Neural-network predictions for known or invented materials (not first-principles results):

1. ordered Na0.5Li0.5YAsPO7 (P-1): ML-r2SCAN bulk modulus (K) 69 GPa
2. Ni2Sb5Zn3 (P-42_1m): ML-r2SCAN bulk modulus (K) 76 GPa
3. Au2Ga3LaNbZn (Cm): ML-r2SCAN bulk modulus (K) 104 GPa
4. strontium oxychloride (Sr4OCl6) (P6_3mc): ML-r2SCAN+rVV10 bulk modulus (K) 41 GPa
5. BiFeO6Sn (P-42m): ML-r2SCAN+U bulk modulus (K) 177 GPa
6. Ag3CuCa3O8 (R-3): ML-r2SCAN bulk modulus (K) 99 GPa
7. CLu2Zr3 (Immm): ML-r2SCAN bulk modulus (K) 88 GPa
8. Mo4NbW5 (P4/mmm): ML-r2SCAN bulk modulus (K) 289 GPa